Neural-network predictions (not simulated directly)

crystal; space group; system; theory; result
Cs2SrPaSe4; P2/m; temperature: 300; ML-r2SCAN+rVV10; mean lattice thermal conductivity with one isotope of each element at 300 K by the Boltzmann equation in r2SCAN 1.74 W/(m K)
SrSi2O5; C2/c, No. 15; 300 K; ML-r2SCAN; isotopically pure lattice thermal conductivity 5.2 W/(m K)
Fr3Nb2Ge2H6Ir2Rh; Pm, No. 6; 300 K; ML-r2SCAN; isotopically pure lattice thermal conductivity 2.30 W/(m K)
BaGa8O14; P21212; -; ML-r2SCAN; mean lattice thermal conductivity with one isotope of each element at 300 K by the Boltzmann equation in r2SCAN 2.32 W/(m K)
Ga2Mn2Se5; P-3m1, No. 164; 300 K; ML-r2SCAN+rVV10; isotopically pure lattice thermal conductivity 3.04 W/(m K)
Mg3CaTe4; Cmmm, No. 65; 300 K; ML-r2SCAN; isotopically pure lattice thermal conductivity 2.46 W/(m K)
Cd4BrCl7; P-6m2, No. 187; 300 K; ML-r2SCAN+U+rVV10; isotopically pure lattice thermal conductivity 1.38 W/(m K)
Ba5CaO6; C2/m; at 300 K; ML-r2SCAN+rVV10; isotopically pure lattice thermal conductivity 1.92 W/(m K)
VCoTlO4; P-3m1, No. 164; 300 K; ML-r2SCAN; isotopically pure lattice thermal conductivity 2.67 W/(m K)
VSnMnF6; P-31c, No. 163; 300 K; ML-r2SCAN+U; isotopically pure lattice thermal conductivity 1.36 W/(m K)
Li2(OH)Cl (lithium hydroxide chloride); Pnma, No. 62; 300 K; ML-r2SCAN; isotopically pure lattice thermal conductivity 3.06 W/(m K)
Ca3ScN3; P21/c; at 300 K; ML-r2SCAN; isotopically pure lattice thermal conductivity 3.6 W/(m K)
Li3Se4; C2/m, No. 12; 300 K; ML-r2SCAN+rVV10; isotopically pure lattice thermal conductivity 1.47 W/(m K)
GaInZnSe2S2; Imm2, No. 44; -; ML-r2SCAN; mean lattice thermal conductivity with one isotope of each element at 300 K by the Boltzmann equation in r2SCAN 7.9 W/(m K)
MoNbAlO7; P2_12_12, No. 18; 300 K; ML-r2SCAN; isotopically pure lattice thermal conductivity 3.05 W/(m K)
Ca2Ba2SbAsO; I4mm, No. 107; 300 K; ML-r2SCAN+rVV10; isotopically pure lattice thermal conductivity 3.13 W/(m K)
VFeCaO4; P2_1/c, No. 14; 300 K; ML-r2SCAN+U; isotopically pure lattice thermal conductivity 6.3 W/(m K)
CdHg2AsSeS3; Cm, No. 8; -; ML-r2SCAN; mean lattice thermal conductivity with one isotope of each element at 300 K by the Boltzmann equation in r2SCAN 0.46 W/(m K)
Dy2OS2; P21/c; at 300 K; ML-r2SCAN; isotopically pure lattice thermal conductivity 3.8 W/(m K)
KHS2O7; P21/c; at 300 K; ML-r2SCAN; isotopically pure lattice thermal conductivity 0.77 W/(m K)
Co6Al3Ti3I12O5; Imma, No. 74; 300 K; ML-r2SCAN+U; isotopically pure lattice thermal conductivity 1.46 W/(m K)
monazite-type neodymium arsenate; -; 300 K; ML-r2SCAN; isotopically pure lattice thermal conductivity 3.21 W/(m K)
CdAlAsSe; Pca21; -; ML-r2SCAN+rVV10; mean lattice thermal conductivity with one isotope of each element at 300 K by the Boltzmann equation in r2SCAN 5.7 W/(m K)
K2CaSn2S4; C2/m; -; ML-r2SCAN+rVV10; mean lattice thermal conductivity with one isotope of each element at 300 K by the Boltzmann equation in r2SCAN 1.51 W/(m K)
VMgS2; Pmm2, No. 25; 300 K; ML-r2SCAN; isotopically pure lattice thermal conductivity 12.7 W/(m K)
Mn4As2O9; P-3c1; at 300 K; ML-r2SCAN+U; isotopically pure lattice thermal conductivity 5.2 W/(m K)
BiNbO4 (bismuth niobate); P-1, No. 2; -; ML-r2SCAN; mean lattice thermal conductivity with one isotope of each element at 300 K by the Boltzmann equation in r2SCAN 1.80 W/(m K)
InPbAgS3; P1, No. 1; 300 K; ML-r2SCAN; isotopically pure lattice thermal conductivity 0.55 W/(m K)
Sc5Cd5As2N3O5; P1; temperature: 300; ML-r2SCAN; mean lattice thermal conductivity with one isotope of each element at 300 K by the Boltzmann equation in r2SCAN 3.4 W/(m K)
La2NiO4; I4/mmm; at 300 K; ML-r2SCAN+U; isotopically pure lattice thermal conductivity 4.0 W/(m K)
YLaGe2O7; Imma, No. 74; 300 K; ML-r2SCAN; isotopically pure lattice thermal conductivity 4.1 W/(m K)
Sn7Pt2Bi2Er9SmGe3O42; P-3m1, No. 164; temperature: 300; ML-r2SCAN; mean lattice thermal conductivity with one isotope of each element at 300 K by the Boltzmann equation in r2SCAN 2.23 W/(m K)